Estimates, from a fitted model

# ML-estimated volume per atom [Å³/atom]; ML-estimated formation enthalpy [eV/atom]; ML-estimated thermal conductivity [W/(m K)]; ML-estimated bulk modulus [GPa]; ML-estimated highest phonon frequency [cm-1]
LiDyAl4: 18.79 -0.38 33.0 73 363
Al4(Hf2S6)3: 21.8 -1.6 2.12 50 443
Rb3AlV3NO9: 16.68 -2.4 1.42 44 1123
Mn29Ge10Lu3Zn4 [P4/nmm]: 14.52 -0.26 5.5 110 327
BaZn2Ge2O7: 14.79 -2.2 2.33 79 869
Na5ScW4O16: 14.26 -2.5 1.74 56 964
ErAg3Al7: 17.46 -0.24 30.5 90 342
Ba8Cu3Hg3S18: 25.6 -1.3 0.74 45 415